Estimated by a model fitted to DFT

Task: estimate the ML-predicted HSE06 result for an interstitial Na atom immediately neighbouring one Nb atom in place of a host Hf atom in monoclinic HfO2 (space group P21/c) (remark: shallow levels aren't counted).
Answer: thermodynamic charge transition level (+1/0) from the valence band 4.17 eV

Task: estimate the estimated HSE06 result for a complex of In at a Si site and an O atom at an interstitial site in 4H-SiC (remark: shallow levels aren't counted).
Answer: ε(-1/-3) referenced to the valence band edge 2.82 eV

Q: What does ML-HSE06 give for a vacancy of O next to interstitial Li in wurtzite ZnO (remark: shallow levels aren't counted)?
A: The +3/+1 charge-state transition energy above the VBM is 1.14 eV.

Q: What does surrogate HSE06 give for a nearest-neighbor pair of tungsten replacing a lanthanum atom and substitutional carbon on the oxygen sublattice in hexagonal La2O3 (space group P-3m1) (remark: shallow levels aren't counted)?
A: The thermodynamic 0/-1 level above the valence band is 3.54 eV.

Q: What does ML-HSE06 give for substitutional F on the O site next to Sc occupying one Si site in α-quartz SiO2 (remark: shallow levels aren't counted)?
A: The 0/-2 ionization level above the VBM is 6.56 eV.

Q: What does surrogate HSE06 give for the Ta_La-Ta_La pair in rhombohedral perovskite LaAlO3 (remark: shallow levels aren't counted)?
A: The E(+4/+2) − E_VBM is 3.72 eV.

Task: estimate the ML-estimated HSE06 result for Ti on Si's site next to interstitial Fe in beta-Si3N4 (remark: shallow levels aren't counted).
Answer: E(+1/0) − E_VBM 2.57 eV

Task: estimate the ML-HSE result for a complex of Y substituting for Sc and vanadium in an interstitial position in cubic scandium(III) oxide (remark: shallow levels aren't counted).
Answer: double donor level (2+/1+) above E_v 3.46 eV

Task: estimate the surrogate HSE06 result for a N atom at an interstitial site beside Sr on the Al site in sapphire (Al2O3) (remark: shallow levels aren't counted).
Answer: transition level for -1/-2 relative to the VBM 4.3 eV

Task: estimate the ML-HSE06 result for the first-neighbour pair formed by Na on the Ge sublattice and the F-on-O substitution in rutile GeO2 (remark: shallow levels aren't counted).
Answer: -1/-2 thermodynamic level (from VBM) 1.46 eV

Q: What does ML-estimated HSE06 give for Ba substituting for Sn immediately neighbouring the Na-on-Sn substitution in α-SnO (space group P4/nmm) (remark: shallow levels aren't counted)?
A: The transition level above valence band (0/-1) is 0.22 eV.

Q: What does ML-HSE06 give for the first-neighbour pair formed by one Cl atom in place of a host O atom and the La-on-Y substitution in bixbyite Y2O3 (remark: shallow levels aren't counted)?
A: The (+3/+2) level measured from the valence band maximum is 0.28 eV.

Q: What does ML-predicted HSE06 give for P substituting for N immediately neighbouring Mn occupying one Al site in wurtzite AlN (remark: shallow levels aren't counted)?
A: The transition level above valence band (+1/0) is 1.55 eV.

Task: estimate the surrogate HSE06 result for the nearest-neighbour pair of C at a site normally held by Zr and the Ga_Zr substitutional defect in m-ZrO2 (remark: shallow levels aren't counted).
Answer: ε(+1/0) above the valence band maximum 0.89 eV

Q: What does surrogate HSE06 give for a missing C atom paired with a Cu interstitial in C (space group Fd-3m) (remark: shallow levels aren't counted)?
A: The +1/0 thermodynamic level (from VBM) is 0.71 eV.

Task: estimate the ML-estimated HSE06 result for the nearest-neighbour configuration of the Mn interstitial and the V_Si defect in silicon (remark: shallow levels aren't counted).
Answer: ε(0/-1) above the valence band maximum 0.89 eV

Q: What does ML-HSE06 give for Be on Ga's site next to Y on Ga's site in wurtzite GaN (remark: shallow levels aren't counted)?
A: The transition level for 0/-1 relative to the VBM is 0.57 eV.

Task: estimate the surrogate HSE06 result for one I atom in place of a host O atom and substitutional Nb on the Ga site side by side in β-Ga2O3 (space group C2/m) (remark: shallow levels aren't counted).
Answer: +3/+2 ionization level above the VBM 2.35 eV

Q: What does ML-HSE06 give for the Lu_In-W_In pair in CuAu-I ordered InGaAs2 (space group P-4m2) (an ordered alloy) (remark: shallow levels aren't counted)?
A: The transition level above valence band (+2/+1) is 0.22 eV.

Q: What does ML-HSE06 give for the nearest-neighbour configuration of one Mg atom in place of a host B atom and one Cd atom in place of a host B atom in bulk hexagonal BN (remark: shallow levels aren't counted)?
A: The transition level for -1/-2 relative to the VBM is 3.52 eV.

Q: What does surrogate HSE06 give for Pt on Si's site next to interstitial H in SiGe, ordered as zinc blende (the real alloy is random) (remark: shallow levels aren't counted)?
A: The ε(0/-1) − E_V is 0.58 eV.

Q: What does ML-HSE06 give for a Lu atom occupying a Be site paired with a Cu atom at an interstitial site in wurtzite BeO (space group P63mc) (remark: shallow levels aren't counted)?
A: The transition level above valence band (-1/-2) is 8.87 eV.

Q: What does ML-HSE06 give for Ca on W's site next to interstitial K in bulk 2H-WS2 (remark: shallow levels aren't counted)?
A: The 0/-1 charge-state transition energy above the VBM is 0.21 eV.

Q: What does ML-predicted HSE06 give for the Li_Zr-Co_i pair in Hf0.5Zr0.5O2 in hafnia's polar orthorhombic form, with Hf and Zr in alternate (001) planes (remark: shallow levels aren't counted)?
A: The position of the +3/+2 level above the VBM is 0.66 eV.